A fitted model's guesses for materials that may not exist (not first-principles results):

Ag₂BaO₂ (silver barium oxide) (space group C2/c) was studied in ML-r²SCAN shifted to the HSE06 gap, where its birefringence at 589 nm equals 0.07. Within ML-r²SCAN+rVV10, Na2CuAlP2 (space group Ibam) is found to have a density of 3.1 g/cm³.